GaSb0.8125P0.1875/InP0.4375As0.5625, (001) orientation, at the in-plane lattice constant of AlAs0.375Sb0.625 was studied in ML-HSE06+SOC, where its predicted second layer's gap equals 0.7 eV.
Within ML-DFT-r2SCAN, Li2TaInO6 [P4mm] is found to have a largest clamped film e31f of 1.2 C/m².
Y9Lu3N2 [P-3m1] was studied in ML-DFT-r2SCAN, where its resistivity times mean free path along best axis equals 32 ×10⁻¹⁶ Ω m².
Within ML-DFT-r2SCAN, MgIr4Si6 [I-42m] is found to have an elastic constant (C11) of 318 GPa.
Within ML-r2SCAN+rVV10, Be(0001) (P63/mmc) on top of Ag3PS4(010) (Pmn21) is found to have a shortest distance across of 2.1 Å.
Within ML-r2SCAN+rVV10 shifted to the HSE06 gap, C16H20CoO10 [P-1] is found to have a refractive index at 589 nm (along c) of 1.7.
Within ML-r2SCAN shifted to the HSE06 gap, SiPdO4 [Cmmm] is found to have a refractive index at long wavelengths of 2.6.
Within ML-DFT-r2SCAN, CrCo2Pd9 [P4/mmm] is found to have a magnetisation of 0.26 T.
Within ML-DFT-r2SCAN, Ba2La2Te2Se6S3 [P21/c] (at 300 K) is found to have an isochoric heat capacity of 1.4 MJ/(m³ K).
ZnF2(110) (P42/mnm) on top of TlErS2(0001) (R-3m) was studied in ML-r2SCAN+rVV10, where its interface dipole equals 0.6 eV.
La2MgAg3 [P-3m1] was studied in ML-DFT-r2SCAN, where its interband ε2 (5 eV) equals 5.8.
Within ML-DFT-r2SCAN, Pd3Ga5 [Cmmm] is found to have a rms Fermi velocity of 9 ×10⁵ m/s.
Zr2InN(0001) (P63/mmc) on an YNiBi(110) (F-43m) substrate was studied in ML-r2SCAN+rVV10 with HSE06 band edges (remark: this method failed a lab check), where its hole barrier equals 0.1 eV.
Mg8Ta4AlGeIr2 [Pmmm] was studied in ML-DFT-r2SCAN, where its largest spin moment within a sphere equals 0.4 μB.
ScGaTeO6 [P-31c] was studied in ML-DFT-r2SCAN, where its predicted least direct gap slope with log volume equals -5.6 eV.
Ga7AlSb8 [P1] was studied in ML-r2SCAN+rVV10 and r2SCAN, where its largest harvesting figure equals 0.3 GPa.